Machine-learning estimates (not calculations):

crystal	symmetry	method	result
Fe2IrBr8	C2/m	ML-r2SCAN+U+rVV10	mh 6 m_e
Ti₉SnO₂₀	C2/m, No. 12	ML-r2SCAN	mh 2.0 m_e
Mg₅Ga₁₀Te₈S₁₂	P1̄, No. 2	ML-r2SCAN	mh 1.7 m_e
CsMgScSe₂S	P2₁/m, No. 11	ML-r2SCAN+rVV10	mh 0.9 m_e
Be₁₀Si₃O₁₆	P4̄, No. 81	ML-r2SCAN	mh 4 m_e
HfTiFe2As2O12	P1	ML-r2SCAN+U	mh 5 m_e
LiNb₃O₈	F4̄3m, No. 216	ML-r2SCAN	mh 4 m_e
Ba2Y2O2Te3	C2/m	ML-r2SCAN+rVV10	mh 0.6 m_e
AgNbO₃	Pmn2₁, No. 31	ML-r2SCAN	mh 3.2 m_e
PbZn2Br6	C2/m	ML-r2SCAN+rVV10	mh 1.5 m_e
CoTi(BO3)2	R-3	ML-r2SCAN+U	mh 5 m_e
SrCaAl₄O₈	P1̄, No. 2	ML-r2SCAN	mh 8 m_e
Tl3SbS3	R3m	ML-r2SCAN	mh 0.9 m_e
CdAlSbTe	R3m	ML-HSE06 with spin-orbit coupling where it matters, averaged at 300 K, over all directions	average hole effective mass (HSE06) 0.4 m_e
Y₂Sc₄Si₆O₂₁	P2₁/c, No. 14	ML-r2SCAN	mh 7 m_e
CsNiGaF6	Imma	ML-r2SCAN+U	mh 7 m_e
Li₄BeF₆	Cc, No. 9	ML-r2SCAN	mh 15 m_e
NaLiAs₂S₄	P1, No. 1	ML-r2SCAN	mh 1.2 m_e
Rb2AgScBr6	P21/c	ML-r2SCAN+rVV10	mh 1.7 m_e
B₃AsSe₂	P3m1, No. 156	ML-r2SCAN+rVV10	mh 0.5 m_e
Fr2U2VN2F16	P2/m	ML-r2SCAN+U+rVV10	mh 37 m_e
Sr₂Ca₂Ge₅S₁₄	P1̄, No. 2	ML-r2SCAN+rVV10	mh 2.4 m_e
C₁₈H₁₆N₂S₂	P2₁/c, No. 14	ML-r2SCAN+rVV10	mh 6 m_e
Ba₂SrB₆O₁₂	R3̄, No. 148	ML-r2SCAN	mh 4 m_e
BaSiAg₂Te₆Se₄	P1̄, No. 2	ML-r2SCAN+rVV10	mh 0.9 m_e
Ba2Si2SnO7	Pca21	ML-r2SCAN	mh 4 m_e
CsSbBiH	P3m1	ML-r2SCAN+rVV10	mh 0.3 m_e
Cu₄Fe₂O₅	Pc, No. 7	ML-r2SCAN	mh 6 m_e
Tl₂PoBr₆	P4/mnc, No. 128	ML-r2SCAN+rVV10	mh 1.8 m_e
CsHg2F5	Cmcm	ML-r2SCAN	mh 2.1 m_e
Co₂V₂O₇	Cm, No. 8	ML-r2SCAN+U	mh 7 m_e
Rb₂Pb₂USe₆	C2/m, No. 12	ML-r2SCAN+rVV10	mh 1.2 m_e